At the ML-r²SCAN level, TaGaCa$_{2}$O$_{6}$ [P$\bar{1}$] shows a predicted E$_{g}$ of 4.7 eV. According to ML-r2SCAN+rVV10, a bilayer of SeO$_{2}$ (remark: this method failed a lab check) has an energy per unit area required to separate the layers of 0.34 J/m^2.